Properties predicted by machine learning for known or invented materials:

Q: What does ML-r²SCAN+U give for PtCu$_3$Mn$_2$TiO$_{10}$ [C2/c, no. 15] (300 K)?
A: The isotopically pure lattice thermal conductivity is 6.6 W/(m K).